Machine-learning estimates for real and hypothetical materials (not calculations)

When the Pd_Sc + Sc_Pd antisite pair in ScPd₂ [I4/mmm, tetragonal] (charge: 0) is calculated with ML-r2SCAN, the energy required to interchange two atoms on nearby lattice sites is 2.2 eV. We ran ML-r2SCAN on the Ru_In + In_Ru antisite pair in Ru₃PdIn₄ [Im3̄m, cubic] (charge: 0) and found that its energy required to interchange two atoms on nearby lattice sites is 1.6 eV. When the Sb_Ca + Ca_Sb antisite pair in Ca₃Sb₄O₆F₆ [I4̄3m, cubic] (charge: 0) is calculated with ML-r2SCAN, the energy required to interchange two atoms on nearby lattice sites is 1.9 eV. When Cu and Dy on each other's sites in Dy2CuAl8O16 [P21/c] (charge: 0) is calculated with ML-r2SCAN, the energy required to interchange two atoms on nearby lattice sites is 2.3 eV.